# ML estimates for possibly hypothetical materials (not calculations)

ML-HSE06 predicts that the orthorhombic strontium scandate (130) surface (Cmcm) (from the bulk band edges) has an IP of 5.46 eV. ML-r2SCAN gives the Ruddlesden–Popper Ba<sub>3</sub>Sn<sub>2</sub>O<sub>7</sub> (100) surface (from the bulk band edges) an IP of 4.80 eV. ML-r2SCAN predicts that the monoclinic hafnium dioxide (110) surface (C2/m) (from the bulk band edges) has an IP of 7.36 eV. ML-r²SCAN+rVV10 gives the (010) surface of Ba3AlSb3 (Pnma) (from the bulk band edges) an IP of 3.16 eV. ML-r²SCAN+rVV10 gives the tetragonal zinc tin arsenide (001) surface (I-42d) (from the bulk band edges) an IP of 5.01 eV. ML-r2SCAN gives the cubic Gd<sub>4</sub>C<sub>3</sub> (100) surface (I-43d) (from the bulk band edges) an IP of 2.85 eV. ML-HSE06 predicts that the monoclinic C<sub>17</sub>H<sub>18</sub>O<sub>2</sub> (010) surface (P2<sub>1</sub>) (from the bulk band edges) has an IP of 5.69 eV. ML-HSE06 predicts that the monoclinic ZnPtF<sub>5</sub> (100) surface (C2/c) (from the bulk band edges) has an IP of 8.57 eV. ML-HSE06 gives the (010) surface of CaSiO3 (C2/c) (from the bulk band edges) an IP of 7.75 eV. ML-HSE06 predicts that the (010) surface of As2WO8 (Cm) (from the bulk band edges) has an IP of 9.95 eV. ML-r2SCAN predicts that the orthorhombic Ba<sub>2</sub>PtS<sub>3</sub> (110) surface (Immm) (from the bulk band edges) has an IP of 4.21 eV. ML-r2SCAN gives the (110) surface of Zn2AuF5 (C2/c) (from the bulk band edges) an IP of 6.51 eV. ML-r2SCAN predicts that the cubic Cs<sub>2</sub>NaInF<sub>6</sub> (210) surface (Fm-3m) (from the bulk band edges) has an IP of 7.66 eV. ML-HSE06 predicts that the (111) surface of Nb2SnO6 (P42/mnm) (from the bulk band edges) has an IP of 5.74 eV. ML-r2SCAN predicts that the monoclinic Nd<sub>2</sub>Tb<sub>4</sub>O<sub>9</sub> (20-1) surface (C2/m) (from the bulk band edges) (remark: 4f levels left out) has an IP of 6.20 eV. ML-HSE06 predicts that the trigonal Hf<sub>2</sub>ON<sub>2</sub> (01-14) surface (P-3c1) (from the bulk band edges) has an IP of 5.53 eV.